A fitted model's guesses.

When Ag4Ga9ZnLa8 (No. 107) is calculated with ML-r2SCAN, the plasma frequency ω_p is 2.12 eV.
When Ba2SrFe6Co3 (Cmcm) is calculated with ML-r2SCAN, the plasma frequency ω_p is 2.18 eV.
We ran ML-r2SCAN on AgHo12Te3Se3S7 (No. 1) and found that its plasma frequency ω_p is 2.50 eV.
We ran ML-r2SCAN on Be2ScCaSi2 (No. 164) and found that its plasma frequency ω_p is 3.71 eV.
When Al2ZnPt3Zr3 (No. 38) is calculated with ML-r2SCAN, the plasma frequency ω_p is 3.53 eV.
We ran ML-r2SCAN on GdNb4Te8Ru3 (No. 5) and found that its plasma frequency ω_p is 1.42 eV.
We ran ML-r2SCAN on Ti2HfGe (No. 63) and found that its plasma frequency ω_p is 2.96 eV.
We ran ML-r2SCAN on AlPt4Mg3 (No. 166) and found that its plasma frequency ω_p is 6.80 eV.
When Al3NiCa (No. 63) is calculated with ML-r2SCAN, the plasma frequency ω_p is 4.43 eV.
When O4ScGa5 (P4/mmm) is calculated with ML-r2SCAN, the plasma frequency ω_p is 4.95 eV.
When Mg2Au5B (I4mm) is calculated with ML-r2SCAN, the plasma frequency ω_p is 5.58 eV.
We ran ML-r2SCAN on La8Co2Pd3 (C2/m) and found that its plasma frequency ω_p is 2.18 eV.
We ran ML-r2SCAN on Al3Cu2Ca (No. 63) and found that its plasma frequency ω_p is 3.35 eV.
When Sc3MgCa (No. 221) is calculated with ML-r2SCAN, the plasma frequency ω_p is 2.23 eV.
When La2NiAuSb2 (P-6m2) is calculated with ML-r2SCAN, the plasma frequency ω_p is 2.16 eV.
We ran ML-r2SCAN on UCr2Si6 (Immm) and found that its plasma frequency ω_p is 1.52 eV.